{"formula": "RbZnAsO4", "sg": "#173", "xc": "ML-r2SCANh", "εs": 7}